Machine-learning estimates, not calculations

crystal, functional, remark, work of separation [J/m²]
I-42m Ag2ZnSnS4(110) on Ibam SiSe2(110), ML-r2SCAN+rVV10, -, 0.26
antifluorite Rh2P(110)/orthorhombic GeSe(100) junction, ML-r2SCAN+rVV10, this method failed a lab check: work of separation, 1.22
cubic Ir(110)/trigonal CaCd2As2(0001) junction, ML-r2SCAN+rVV10, this method failed a lab check: work of separation, 2.74
cubic CoSi(110)/cubic YH2(110) junction, ML-r2SCAN+rVV10, -, 1.93
α-Tl(10-11)/body-centered cubic Nb(110) junction, ML-r2SCAN+rVV10, -, 2.03
Pm-3m LaZn(110) on P63/mmc BaAgP(10-10), ML-r2SCAN+rVV10, this method failed a lab check: work of separation, 1.21
P63/mmc NiSb(10-10) on P21/m HfSe3(001), ML-r2SCAN+rVV10, this method failed a lab check: work of separation, 0.35
cubic ScPt3(100)/cubic LaSn3(110) junction, ML-r2SCAN+rVV10, -, 2.95